# ML estimates for possibly hypothetical materials (not simulated directly)

* InBi on H-terminated diamond(110): ML-r2SCAN meta-GGA interface energy E_int -0.5 J/m^2
* Ba5Pb2O6 [P-31m], (10-10) surface: an ML model of the study of adsorption in HSE06+D4 (starting from r2SCAN's structures) E_ads(N) from HSE06+D4 1.3 eV
* CaPb3I8 [R-3m]: ML-r2SCAN+rVV10 estimated energy band gap 2.7 eV
* Pb(111) on YF3(010) (β-YF3 structure): ML-r2SCAN+rVV10 (remark: this method failed a lab check) W_sep 0.3 J/m^2
* Li2Pt3P [R-3m], (01-15) surface: an ML model of the study of adsorption in HSE06 (starting from r2SCAN's structures) hybrid-DFT (HSE06) adsorption energy for *H -0.7 eV
* crystalline Ti3TaC4 on top of amorphous hafnium oxide: ML-r2SCAN meta-GGA (remark: a learned potential made the glass) W_sep (unrelaxed) 1.6 J/m^2
* ScTi2Pd3 [P4/mmm], (111) surface: ML-r2SCAN meta-GGA surface energy γ 1.6 J/m^2
* Y2Rh12As7 [P-6]: ML-r2SCAN meta-GGA unscreened plasma frequency 1.9 eV
* Ti2InSb3 [P-4m2], (001) surface: ML-r2SCAN meta-GGA adsorption energy E_ads of F at the r2SCAN level -0.7 eV
* Fe4Ir5Zn [P4/mmm]: ML-r2SCAN, quasi-harmonic to first order r2SCAN-calculated average linear thermal expansivity at T = 300 K 8 10⁻⁶/K
* Eu2GeO4(CO3) [P4mm]: ML-r2SCAN meta-GGA unscreened plasma frequency 0.3 eV
* glassy Ni-H-Si (8 at.% H and 6 at.% Si, balance Ni, density 2.085 g/cm³): ML-r2SCAN+rVV10 (remark: a learned potential made the glass) formation energy relative to the pure elements 0.1 eV atom⁻¹
* SrLi4Mg3P4 [Pnma]: ML-r2SCAN meta-GGA B0 53 GPa
* antimony(0001) on Sr-terminated strontium hafnate (101) (orthorhombic perovskite structure): ML-r2SCAN+rVV10 with HSE06 band edges ΦBn 3.8 eV
* Pb3Bi on top of amorphous alumina: ML-r2SCAN meta-GGA (remark: a learned potential made the glass) W_sep (unrelaxed) 0.2 J/m^2
* SrYPd2Ga2 [P-3m1]: ML-r2SCAN meta-GGA B0 69 GPa